Surrogate-model predictions

[ML-predicted HSE06 hybrid DFT] CuAu-type In0.5Ga0.5As, vacant As site complexed with a vacant As site (Va_{As}–Va_{As}), ordered alloy phase (remark: shallow levels aren't counted): (+2/+1) charge transition level below the CBM = 0.13 eV
[ML-estimated r2SCAN meta-GGA] zircon-type hafnium silicate (I41/amd), Se hopping between interstitial positions, +6 charge state: migration barrier = 2.02 eV
[ML-estimated r2SCAN meta-GGA] Nb (Im-3m), N migration by the interstitial mechanism, bcc: migration barrier = 1.27 eV
[ML-estimated HSE06 hybrid DFT] ferroelectric orthorhombic hafnia, Sn at the Hf position complexed with a vacant O site (Sn_{Hf}–Va_{O}): association energy (energy cost of separating the pair) for n-type limit, EF = Ec = -0.02 eV
[ML-HSE06 hybrid DFT] zinc blende gallium phosphide (F-43m), Br at the P position complexed with Zn at the Ga position (Br_{P}–Zn_{Ga}) (remark: shallow levels aren't counted): acceptor ionization energy (0/−1) = 2 eV
[ML-predicted HSE06 hybrid DFT] molybdenite (molybdenum disulphide) (P63/mmc), Nb at the Mo position complexed with Re at the Mo position (Nb_{Mo}–Re_{Mo}): association energy (energy cost of separating the pair) for neutral defects = 1.35 eV
[surrogate HSE06 hybrid DFT] zinc blende Si0.5Ge0.5 (F-43m), N at the Si position complexed with O at an interstitial site (N_{Si}–O_{i}), ordered alloy phase: association energy (energy cost of separating the pair) for N_{Si}^{•} + O_{i}^{×} ⇌ (N_{Si}-O_{i})^{•} = 0.63 eV
[estimated HSE06 hybrid DFT] rock salt magnesium oxide, Re at the Mg position complexed with Cr at an interstitial site (Re_{Mg}–Cr_{i}): association energy (energy cost of separating the pair) for Re_{Mg}^{•••} + Cr_{i}^{••} ⇌ (Re_{Mg}-Cr_{i})^{•••••} = -2.15 eV
[estimated HSE06 hybrid DFT] A-type lanthana, Hf at the La position complexed with Na at an interstitial site (Hf_{La}–Na_{i}): association energy (energy cost of separating the pair) for EF = Ev + Eg/2 = 0.28 eV
[ML-HSE06 hybrid DFT] B4 zinc oxide, Ca at the Zn position complexed with P at the O position (Ca_{Zn}–P_{O}): association energy (energy cost of separating the pair) for Ca_{Zn}^{×} + P_{O}^{•••} ⇌ (Ca_{Zn}-P_{O})^{•••} = 0.47 eV
[ML-HSE06 hybrid DFT] ordered Hf0.5Zr0.5O2 (Pc), Al at the Zr position complexed with Cr at an interstitial site (Al_{Zr}–Cr_{i}), ordered alloy phase: association energy (energy cost of separating the pair) for n-type limit, EF = Ec = 0.07 eV
[ML-HSE06 hybrid DFT] β-silicon nitride, Ba at the Si position complexed with Sn at the Si position (Ba_{Si}–Sn_{Si}): association energy (energy cost of separating the pair) for n-type limit, EF = Ec = -2.91 eV
[ML-estimated HSE06 hybrid DFT] rhombohedral LAO (R-3c), B at the Al position complexed with Cr at an interstitial site (B_{Al}–Cr_{i}): association energy (energy cost of separating the pair) for B_{Al}^{×} + Cr_{i}^{••} ⇌ (B_{Al}-Cr_{i})^{••} = 1.06 eV
[ML-HSE06 hybrid DFT] CaF2 (Fm-3m), C on Ca's site next to Hf on Ca's site: association energy (energy cost of separating the pair) for C_{Ca}′′′ + Hf_{Ca}^{×} ⇌ (C_{Ca}-Hf_{Ca})′′′ = 3.03 eV
[estimated HSE06 hybrid DFT] zinc blende ZnTe (F-43m), B hopping between interstitial positions, +3 charge state: migration barrier = 1.03 eV
[estimated HSE06 hybrid DFT] diamond-cubic germanium (Fd-3m), Va_{Ge}-mediated Ag_{Ge} diffusion, -2 charge state: migration barrier = 1.17 eV
[ML-estimated HSE06 hybrid DFT] tetragonal STO (I4/mcm), Al at the Sr position complexed with Mo at the Ti position (Al_{Sr}–Mo_{Ti}): association energy (energy cost of separating the pair) for n-type limit, EF = Ec = 0.03 eV
[ML-HSE06 hybrid DFT] 4H-silicon carbide (P63mc), K at the Si position complexed with H at an interstitial site (K_{Si}–H_{i}) (remark: shallow levels aren't counted): acceptor ionization energy (0/−1) = 1.34 eV
[ML-estimated HSE06 hybrid DFT] tetragonal rutile tin dioxide, Fe at the Sn position complexed with Te at the O position (Fe_{Sn}–Te_{O}): association energy (energy cost of separating the pair) for Fe_{Sn}^{••} + Te_{O}^{••••} ⇌ (Fe_{Sn}-Te_{O})^{••••••} = 0.41 eV
[ML-estimated HSE06 hybrid DFT] rutile GeO2 (P42/mnm), P on Ge's site next to Ta on Ge's site: association energy (energy cost of separating the pair) for P_{Ge}^{•} + Ta_{Ge}^{•} ⇌ (P_{Ge}-Ta_{Ge})^{••} = -0.12 eV
[ML-predicted HSE06 hybrid DFT] boron nitride (F-43m), I at the N position complexed with S at the N position (I_{N}–S_{N}): association energy (energy cost of separating the pair) for n-type limit, EF = Ec = 0.13 eV
[estimated r2SCAN meta-GGA] anatase titanium dioxide (I41/amd), Ta hopping between interstitial positions, +5 charge state: migration barrier = 2.33 eV
[ML-estimated HSE06 hybrid DFT] bixbyite indium(III) oxide, La at the In position complexed with N at the O position (La_{In}–N_{O}) (remark: shallow levels aren't counted): (+4/+3) charge transition level above the VBM = 0.89 eV
[ML-predicted r2SCAN meta-GGA] cuprite copper(I) oxide (Pn-3m), Sn hopping between interstitial positions, +4 charge state: migration barrier = 1.01 eV
[ML-HSE06 hybrid DFT] zircon-type ZrSiO4, B at the Zr position complexed with Li at an interstitial site (B_{Zr}–Li_{i}) (remark: shallow levels aren't counted): (+2/+1) charge transition level above the VBM = 0.14 eV
[ML-predicted HSE06 hybrid DFT] monoclinic zirconium dioxide (P21/c), C at the O position complexed with K at the Zr position (C_{O}–K_{Zr}): association energy (energy cost of separating the pair) for C_{O}′′ + K_{Zr}′′′ ⇌ (C_{O}-K_{Zr})′′′′′ = -1.9 eV
[ML-estimated HSE06 hybrid DFT] InGaZnO4 (P2/m), N on O's site next to interstitial Mn, an ordered alloy: association energy (energy cost of separating the pair) for N_{O}′ + Mn_{i}^{•} ⇌ (N_{O}-Mn_{i})^{×} = 0.93 eV
[ML-r2SCAN meta-GGA] orthorhombic nickel monosilicide (Pnma), H hopping between interstitial positions: migration barrier = 0.53 eV
[ML-predicted r2SCAN meta-GGA] wurtzite aluminum nitride (P63mc), Pd hopping between interstitial positions, +1 charge state: migration barrier = 0.99 eV
[ML-estimated HSE06 hybrid DFT] cubic scandia (Ia-3), Cl at the O position complexed with Cu at the Sc position (Cl_{O}–Cu_{Sc}): association energy (energy cost of separating the pair) for EF = Ev + Eg/2 = 1.8 eV
[ML-predicted HSE06 hybrid DFT] zinc blende boron arsenide (F-43m), Pd hopping between interstitial positions, +2 charge state: migration barrier = 1.66 eV
[ML-estimated HSE06 hybrid DFT] alpha-quartz SiO2 (P3221), C on O's site next to interstitial Li: association energy (energy cost of separating the pair) for C_{O}^{•} + Li_{i}^{•} ⇌ (C_{O}-Li_{i})^{••} = -0.46 eV